Estimated by a model fitted to DFT

orthorhombic YGe₃(010)/hexagonal BeO(101̄0) interface by ML-r2SCAN+rVV10 (remark: this method failed a lab check: work of separation) -> work of separation 1.07 J/m²
R-3m KLaO2(10-14) on P4/mbm RbAlF4(001) by ML-r2SCAN+rVV10 -> work of separation 0.31 J/m²
Al3Sc(111) on Sr-ended SrZrO3(010) (orthorhombic perovskite structure) by ML-r2SCAN+rVV10 (remark: this method failed a lab check: a work of adhesion's change between two substrates) -> work of separation 1.07 J/m²
TiAl(101) on top of TiSi₂(111) (C54 structure) by ML-r2SCAN+rVV10 (remark: this method has passed no lab check, and failed one on pairs that react) -> work of separation 3 J/m²
Cmcm YGe(001) on P63/mcm Zr5Si3(10-10) by ML-r2SCAN+rVV10 -> work of separation 2.69 J/m²
P63/mmc Pt2B(0001) on Pnma BaSi2O5(100) by ML-r2SCAN+rVV10 (remark: this method failed a lab check: work of separation) -> work of separation 0.45 J/m²
fcc Cu(100)/hexagonal Li₃P(0001) interface by ML-r2SCAN+rVV10 (remark: this method failed a lab check: work of separation) -> work of separation 1.23 J/m²
Fddd TiSi2(111) on Pbam Bi2Al4O9(010) by ML-r2SCAN+rVV10 (remark: this method failed a lab check: work of separation) -> work of separation 0.71 J/m²